ZrAs2O6F2 (P-3m1) / ML-HSE06 / reflectance below the gap: 0.0636
Pb2PoO5 (C2/c) / ML-r2SCAN / reflectance below the gap: 0.178